Q: What does ML-r²SCAN give for CoRhGe2 (Pmn21)?
A: The formation energy is -0.29 eV atom⁻¹.